Machine-learning estimates, not calculations

Q: What does estimated HSE06 give for the Ta-on-Al substitution in the first coordination shell of Sn substituting for Al in 2H-AlN (remark: shallow levels aren't counted)?
A: The ε(+1/0) above the valence band maximum is 3.84 eV.

Task: estimate the estimated HSE06 result for a C_Zn substitution next to a Sc_Zn substitution in zinc-blende ZnSe (F-43m) (remark: shallow levels aren't counted).
Answer: ε(+1/-1) referenced to the valence band edge 1.87 eV

Task: estimate the surrogate HSE06 result for a complex of a W atom occupying a Ti site and a N_i interstitial in rutile TiO2 (P42/mnm) (remark: shallow levels aren't counted).
Answer: +3/+2 ionization level above the VBM 1.77 eV

Q: What does ML-r2SCAN give for Ge interstitial in the 0 charge state in SnO2 (rutile)?
A: The activation energy for migration is 0.71 eV.

Q: What does ML-predicted HSE06 give for a Co_i interstitial next to an extra, interstitial Cu atom in CaF2 (Fm-3m) (remark: shallow levels aren't counted)?
A: The depth of the 0/-1 level below the CBM is 1.5 eV.

Task: estimate the surrogate HSE06 result for boron at a gallium site next to an extra, interstitial carbon atom in wurtzite GaN (P63mc).
Answer: binding energy (positive if they attract) (B_Ga(0) + C_i(-1) → B_Ga–C_i(-1)) 1.58 eV

Q: What does ML-HSE06 give for a B_Hf substitution next to boron in place of one hafnium atom in monoclinic HfO2 (remark: shallow levels aren't counted)?
A: The thermodynamic charge transition level (0/-2) from the valence band is 1.57 eV.

Q: What does ML-r2SCAN give for the Nb interstitial [+2] in Si (diamond-cubic)?
A: The kinetic barrier to long-range diffusion is 2.15 eV.

Task: estimate the ML-predicted HSE06 result for C on O's site next to Zr on Sc's site in cubic Sc2O3 (Ia-3).
Answer: pair binding energy at total charge +2 0.02 eV

Task: estimate the surrogate HSE06 result for Si on In's site next to interstitial H in bixbyite In2O3 (Ia-3).
Answer: binding energy associated with Si_In(+1) + H_i(+1) → Si_In–H_i(+2) 0.3 eV

Task: estimate the estimated HSE06 result for the Nb_Zn-Sn_Zn pair in cubic ZnS.
Answer: binding energy for Nb_Zn(-1) + Sn_Zn(0) → Nb_Zn–Sn_Zn(-1) 0.49 eV

Task: estimate the ML-estimated HSE06 result for interstitial F next to interstitial Li in 4H-SiC (remark: shallow levels aren't counted).
Answer: +2/0 level relative to the VBM 0.56 eV

Q: What does surrogate r2SCAN give for Zn migration by the interstitial mechanism in ZrSiO4 (I41/amd) (zircon-type, charge 0)?
A: The energy barrier for diffusion (excluding formation) is 0.35 eV.

Q: What does surrogate r2SCAN give for the Sb_Ge-V_Ge pair with charge -1 in Ge (diamond-cubic)?
A: The long-range migration barrier is 1.01 eV.

Q: What does ML-HSE06 give for Ca_int with charge +2 in LiTaO3 (R3c) (rhombohedral)?
A: The diffusion barrier is 2.05 eV.

Q: What does surrogate HSE06 give for the Na_Ga-Na_In complex in crystalline InGaZnO4, with Ga and Zn ordered in rows (remark: shallow levels aren't counted)?
A: The 0/-1 level, VBM-referenced is 0.97 eV.

Task: estimate the surrogate HSE06 result for the 0 state of Si atom at an interstitial site in tetragonal SrTiO3.
Answer: migration energy 1.27 eV

Q: What does ML-HSE06 give for the Al_Mo-La_Mo pair in bulk 2H-MoS2 (remark: shallow levels aren't counted)?
A: The -2/-3 level relative to the VBM is 1.17 eV.

Task: estimate the ML-HSE06 result for the Br_Te substitutional defect adjacent to Al occupying one Cd site in zinc-blende CdTe (F-43m).
Answer: energy gain upon Al_Cd(+1) + Br_Te(+1) + 2 e⁻ → Al_Cd–Br_Te(0) -0.09 eV

Task: estimate the estimated HSE06 result for a complex of the Be-on-Al substitution and the Al vacancy at nearest-neighbour separation in α-Al2O3.
Answer: energy lowering upon pairing, Be_Al(0) + v_Al(0) → Be_Al–v_Al(0) 1.04 eV

Task: estimate the surrogate HSE06 result for Li on Ga's site next to Re on In's site in In0.5Ga0.5As, with In and Ga in alternate (001) planes (the real alloy is mostly random).
Answer: binding energy evaluated at mid-gap 0.96 eV

Q: What does surrogate HSE06 give for As on N's site next to In on B's site in BN (F-43m)?
A: The binding energy (positive if they attract) (As_N(0) + In_B(0) → As_N–In_B(0)) is -0.79 eV.

Task: estimate the ML-predicted HSE06 result for the nearest-neighbour pair of one H atom in an interstitial position and the Ge-on-Hf substitution in HfZrO4 (Pc) (an ordered alloy).
Answer: binding energy for all-neutral constituents 1.33 eV

Task: estimate the ML-estimated HSE06 result for Cd substituting for La paired with substitutional Re on the La sublattice in hexagonal La2O3.
Answer: charge-conserving binding energy for Cd_La(-1) + Re_La(+4) → Cd_La–Re_La(+3) 0.92 eV